* In0.8125Al0.1875As/Al0.75Ga0.25Sb heterostructure, strained to InP (001): ML-HSE06+SOC (remark: this method failed a lab check) band offset VBM(In0.8125Al0.1875As) − VBM(Al0.75Ga0.25Sb) -0.59 eV
* SrTiN2 (001)/TiO2 (110) (P42/mnm) heterojunction: ML-r2SCAN+rVV10 with HSE06 band edges band offset VBM(SrTiN2) − VBM(TiO2) 2.62 eV
* (012) Ag2In3Ga9 surface [Immm, no. 71]: ML-r²SCAN surface formation energy 0.51 J m-2
* BaVF5 [C2/c, no. 15]: ML-r2SCAN+U predicted Eg 1.93 eV
* Mg2TeS [Cm], interstitial Te: ML-DD-RSH-CAM (remark: further charges may be stable) (-1/0) defect level above the top of the valence band 2.68 eV
* amorphous Ga23Sb57Te20 (at.%): ML-r2SCAN+rVV10 (remark: a learned potential made the glass) ρ 5.86 g/cm³
* NaSbO3/KTa0.5Sb0.5O3 heterostructure, strained to K0.5Ag0.5Ta0.75Sb0.25O3 (001): an ML model of a dielectric-dependent hybrid+SOC (remark: this method failed a lab check) band offset CBM(KTa0.5Sb0.5O3) − CBM(NaSbO3) 2.23 eV
* NaPbB5O9 [P21/c, no. 14], nitrogen-for-oxygen substitution: ML-DD-RSH-CAM (remark: further charges may be stable) (-1/0) defect level above the top of the valence band 2.81 eV